Surrogate-model predictions

We ran ML-estimated r2SCAN+rVV10 on BeS(110) on top of MgTe₂(110) and found that its work of separation W_sep is 0.4 J/m2. We ran ML-estimated r2SCAN+rVV10 on Im-3m Li(110) on P213 RhSi(110) and found that its work of separation W_sep is 2.4 J/m2. When Pm-3m NbIr3(100) on I4/mmm Sr4P2O(001) is calculated with ML-estimated r2SCAN+rVV10 (remark: this method failed a lab check: work of separation), the work of separation W_sep is 1.96 J/m2. We ran ML-estimated r2SCAN+rVV10 on TiS₃(001) on top of HfO₂(001) [Pbca] and found that its work of separation W_sep is 0.31 J/m2. When TaO₂(101) on top of Ti₅Te₄(100) is calculated with ML-estimated r2SCAN+rVV10, the work of separation W_sep is 0.85 J/m2. We ran ML-estimated r2SCAN+rVV10 on HfGe₂(021) on top of rhombohedral CuAlO₂(011̄2) (remark: this method failed a lab check: work of separation) and found that its work of separation W_sep is 0.72 J/m2. When P63mc PbI2(0001) on Pnma BaH2(001) is calculated with ML-estimated r2SCAN+rVV10, the work of separation W_sep is 0.23 J/m2. When bcc W(110) on top of SrNbO₃(100) is calculated with ML-estimated r2SCAN+rVV10, the work of separation W_sep is 2.74 J/m2. When Ti₅Si₃(101̄0) on top of Ag(110) is calculated with ML-estimated r2SCAN+rVV10, the work of separation W_sep is 2.95 J/m2. When Ta₃S₂(010) on top of Ru(101̄0) is calculated with ML-estimated r2SCAN+rVV10, the work of separation W_sep is 1.81 J/m2. When Ru₂B₃(101̄2) on top of Mo₂GaC(101̄0) is calculated with ML-estimated r2SCAN+rVV10, the work of separation W_sep is 4.28 J/m2. We ran ML-estimated r2SCAN+rVV10 on CrSb(0001) on top of BiPO₄(0001) (remark: this method failed a lab check: work of separation) and found that its work of separation W_sep is 1.73 J/m2. When Pb(111) on In₂O₃(0001) (corundum structure) is calculated with ML-estimated r2SCAN+rVV10 (remark: this method failed a lab check: a work of adhesion's change between two substrates), the work of separation W_sep is 0.96 J/m2. We ran ML-estimated r2SCAN+rVV10 on Ba₃P₂O₈(0001) on top of Nb₂O₅(100) and found that its work of separation W_sep is 0.42 J/m2. When Pt₃Ge(101) on top of Cu(111) is calculated with ML-estimated r2SCAN+rVV10, the work of separation W_sep is 3.2 J/m2. We ran ML-estimated r2SCAN+rVV10 on Sr₃GeO(100) on top of Ba₃W₂O₉(011̄2) and found that its work of separation W_sep is 0.84 J/m2. When Al(111) on top of Sr₃V₂O₈(011̄2) is calculated with ML-estimated r2SCAN+rVV10 (remark: this method failed a lab check: work of separation), the work of separation W_sep is 0.77 J/m2. When Rh(001) on TiO₂(101) (rutile structure) is calculated with ML-estimated r2SCAN+rVV10 (remark: this method failed a lab check: a work of adhesion's change between two substrates), the work of separation W_sep is 1.85 J/m2. We ran ML-estimated r2SCAN+rVV10 on P63/mmc Co(10-10) on Pnma TiSi(001) and found that its work of separation W_sep is 3.48 J/m2. We ran ML-estimated r2SCAN+rVV10 on I4/mcm Ta5Si3(101) on Fm-3m Rb2Se(111) (remark: this method failed a lab check: work of separation) and found that its work of separation W_sep is 0.83 J/m2. We ran ML-estimated r2SCAN+rVV10 on CoSi₂(110) on top of ZrSe₂(0001) (remark: this method failed a lab check: work of separation) and found that its work of separation W_sep is 0.57 J/m2. When PtSi(100) on top of NiS(112̄0) is calculated with ML-estimated r2SCAN+rVV10, the work of separation W_sep is 1.67 J/m2. When P-43m Cu3NbS4(100) on Fm-3m YN(100) is calculated with ML-estimated r2SCAN+rVV10, the work of separation W_sep is 1.15 J/m2. When Au(110) on top of LaCuOSe(100) is calculated with ML-estimated r2SCAN+rVV10 (remark: this method failed a lab check: work of separation), the work of separation W_sep is 1.25 J/m2. When Cr(110) on RuO₂(110) (rutile structure) is calculated with ML-estimated r2SCAN+rVV10 (remark: this method has passed no lab check, and failed one on pairs that react), the work of separation W_sep is 4.23 J/m2. We ran ML-estimated r2SCAN+rVV10 on InGaAs₂(100) [zincblende (110)] on top of RbO(001) and found that its work of separation W_sep is 0.44 J/m2. We ran ML-estimated r2SCAN+rVV10 on cubic CdSe(100) on top of NbRuSb(100) and found that its work of separation W_sep is 1.68 J/m2. We ran ML-estimated r2SCAN+rVV10 on PtTe₂(0001) on top of CrN(100) (remark: this method failed a lab check: work of separation) and found that its work of separation W_sep is 0.73 J/m2. We ran ML-estimated r2SCAN+rVV10 on I4/mcm Cr5B3(112) on Pnma YCuS2(100) (remark: this method failed a lab check: work of separation) and found that its work of separation W_sep is 2.5 J/m2. When WB(001) on top of Zn₂V₂O₇(021) is calculated with ML-estimated r2SCAN+rVV10 (remark: this method failed a lab check: work of separation), the work of separation W_sep is 0.94 J/m2. When KAuO₂(001) on top of As₂Te₃(001) is calculated with ML-estimated r2SCAN+rVV10, the work of separation W_sep is 0.22 J/m2. When RhF₃(011̄2) on top of AlN(112̄0) is calculated with ML-estimated r2SCAN+rVV10, the work of separation W_sep is 2.59 J/m2.